# Learned estimates of DFT results for possibly hypothetical materials

ML-r²SCAN+rVV10 run on MgZn2Se2S (Cmc2_1, no. 36), (100) surface finished: γ_surf = 0.52 J/m^2
ML-r2SCAN run on IrCu2Be9 (P-4m2), (113) surface finished: γ_surf = 2.45 J/m^2
ML-r2SCAN run on Cs2GeCl4 (Pnma, no. 62), (210) surface finished: γ_surf = 0.12 J/m^2
ML-r2SCAN run on Zr8Ti (I4/mmm), (110) surface finished: γ_surf = 1.61 J/m^2